Estimates for ideal, clean interfaces

* cubic Al(100)/cubic Lu$_2$Ti$_2$O$_7$(100) stack: ML-predicted r2SCAN+rVV10 (remark: this method failed a lab check: work of separation) ideal work of separation 1.33 J m⁻²